# Properties predicted by machine learning (not simulated directly)

Calculations on Cs2ZrBiAsO6 in I4/mcm with ML-r2SCAN meta-GGA yield an in-plane (ab) electron effective mass of 0.6 mₑ. Calculations on CuScSe2 in R3m with ML-r2SCAN meta-GGA yield an in-plane (ab) electron effective mass of 0.7 mₑ. Calculations on Rb2CaNb2O7 in I4/mmm with ML-r2SCAN meta-GGA yield an in-plane (ab) electron effective mass of 0.3 mₑ. With ML-r2SCAN+rVV10, we obtain for CsNpBr6 in I-4m2 an in-plane (ab) electron effective mass of 6 mₑ. Calculations on AgZnGaF6 in P-31c with ML-r2SCAN meta-GGA yield an in-plane (ab) electron effective mass of 0.5 mₑ. With ML-r2SCAN meta-GGA, we obtain for EuTiSbO6 in P312 an in-plane (ab) electron effective mass of 9 mₑ. Calculations on BaVAsO6 in P-31c with ML-r2SCAN meta-GGA yield an in-plane (ab) electron effective mass of 0.9 mₑ. Calculations on MgSO4 in I-4 with ML-r2SCAN meta-GGA yield an in-plane (ab) electron effective mass of 0.6 mₑ. With ML-r2SCAN meta-GGA, we obtain for CaLaGdAl2O7 in I4/mmm an in-plane (ab) electron effective mass of 0.8 mₑ. Calculations on K3LuSb2Se6 in P63 with ML-r2SCAN meta-GGA yield an in-plane (ab) electron effective mass of 1.0 mₑ. With ML-r2SCAN meta-GGA, we obtain for Sc2(CN2)3 in R32 an in-plane (ab) electron effective mass of 4 mₑ. Calculations on Ca2MnVBiO6 in P3 with ML-r2SCAN+U yield an in-plane (ab) electron effective mass of 2.5 mₑ. With ML-r2SCAN meta-GGA, we obtain for NaK2TlF6 in R3 an in-plane (ab) electron effective mass of 0.9 mₑ. With ML-r2SCAN+rVV10, we obtain for MnSnAs2 in I-42d an in-plane (ab) electron effective mass of 0.15 mₑ. With ML-r2SCAN meta-GGA, we obtain for CsLiAl2Sb2O7 in P-3m1 an in-plane (ab) electron effective mass of 0.7 mₑ. With ML-r2SCAN meta-GGA, we obtain for Cs2Cu3TiF12 in R-3m an in-plane (ab) electron effective mass of 5 mₑ. Calculations on Na2BaSiO4 in I-4 with ML-r2SCAN meta-GGA yield an in-plane (ab) electron effective mass of 0.5 mₑ. With ML-r2SCAN meta-GGA, we obtain for CaCu2SnSe4 in I-42m an in-plane (ab) electron effective mass of 0.14 mₑ. Calculations on HoAgS2 in P41212 with ML-r2SCAN meta-GGA yield an in-plane (ab) electron effective mass of 0.8 mₑ. With ML-r2SCAN+U, we obtain for Sr2NiHfO6 in P3m1 an in-plane (ab) electron effective mass of 1.2 mₑ. With ML-r2SCAN+rVV10, we obtain for Li6PbCl8 in R-3 an in-plane (ab) electron effective mass of 1.6 mₑ. Calculations on Fr2WSBr5 in I4mm with ML-r2SCAN+U+rVV10 yield an in-plane (ab) electron effective mass of 1.9 mₑ. Calculations on Fr2SeBr4Cl2 in I4/mmm with ML-r2SCAN+rVV10 yield an in-plane (ab) electron effective mass of 0.4 mₑ. Calculations on Gd2SO6 in I41/acd with ML-r2SCAN meta-GGA yield an in-plane (ab) electron effective mass of 9 mₑ.